Values estimated by a neural network for known or invented materials (not simulated directly)

## Al3Pd4Ge (P4/mmm)
ML-r2SCAN results
elastic tensor component C44: 66 GPa

## Bi8Cr4Sc21Ti3 (P4/mmm)
ML-r2SCAN results
elastic tensor component C44: 48 GPa

## F12LiNi7 (R-3)
ML-r2SCAN results
elastic tensor component C44: 40 GPa

## NiMnAlF6 (P42nm)
ML-r2SCAN+U results
elastic tensor component C44: 46 GPa

## GaSe2Y3 (Immm)
ML-r2SCAN results
elastic tensor component C44: 41 GPa

## Ga33IrMn6Rh3Y2 (P3m1)
ML-r2SCAN results
elastic tensor component C44: 47 GPa

## Sc6Au5In (Cmmm)
ML-r2SCAN results
elastic tensor component C44: 50 GPa

## LaTiN2 (Pmmn)
ML-r2SCAN results
elastic tensor component C44: 83 GPa

## Cu2Mg3 (P-3m1)
ML-r2SCAN results
elastic tensor component C44: 32 GPa

## In8Y (I4/mmm)
ML-r2SCAN results
elastic tensor component C44: 9 GPa

## Mg2Pt6Sn9Y9 (Cmmm)
ML-r2SCAN results
elastic tensor component C44: 43 GPa

## Hf3RhIrPdLa3 (P-6)
ML-r2SCAN results
elastic tensor component C44: 27 GPa

## NbNi2Ga5 (I4/mmm)
ML-r2SCAN results
elastic tensor component C44: 82 GPa

## Bi2Ni8RhSn5 (Cmc2_1)
ML-r2SCAN results
elastic tensor component C44: 53 GPa

## Al9Co4O22PRb (P6_3)
ML-r2SCAN+U results
elastic tensor component C44: 68 GPa

## Pd14InSb (P4/mmm)
ML-r2SCAN results
elastic tensor component C44: 69 GPa

## Ag3RhSi8 (P4/mmm)
ML-r2SCAN results
elastic tensor component C44: 34 GPa

## Cu2PbRuS4 (Fmm2)
ML-r2SCAN results
elastic tensor component C44: 24 GPa

## Cr5V5Zr2 (C2/m)
ML-r2SCAN results
elastic tensor component C44: 46 GPa

## Dy6ErS8 (Fm-3m)
ML-r2SCAN results
elastic tensor component C44: 35 GPa

## CuPt3Ge4 (Pm)
ML-r2SCAN results
elastic tensor component C44: 66 GPa

## AgF6Pd (Cc)
ML-r2SCAN results
elastic tensor component C44: 19 GPa

## Ge6Lu4Rh7 (Im-3m)
ML-r2SCAN results
elastic tensor component C44: 97 GPa

## Cr6NiAu3N3O2 (P4/mmm)
ML-r2SCAN results
elastic tensor component C44: 69 GPa

## CRu3Th (Pm-3m)
ML-r2SCAN results
elastic tensor component C44: 104 GPa

## Ba2PdSbTi (C2/c)
ML-r2SCAN+rVV10 results
elastic tensor component C44: 16 GPa

## Hf4TlC2P (C2/m)
ML-r2SCAN results
elastic tensor component C44: 100 GPa

## CsGeNaP4Zn (I-4)
ML-r2SCAN+rVV10 results
elastic tensor component C44: 18 GPa

## PtW7 (I4/mmm)
ML-r2SCAN results
elastic tensor component C44: 151 GPa

## AlNiPdTa (F-43m)
ML-r2SCAN results
elastic tensor component C44: 90 GPa

## BeRe2 (P6_3/mmc)
ML-r2SCAN results
elastic tensor component C44: 141 GPa

## Al12Co (Im-3)
ML-r2SCAN results
elastic tensor component C44: 56 GPa